Properties predicted by machine learning for materials that may not exist (not simulated directly)

When Sr3Mg16ZnSe20 in I-4 is calculated with ML-DFT (r2SCAN), the CBM effective mass is 0.25 m0.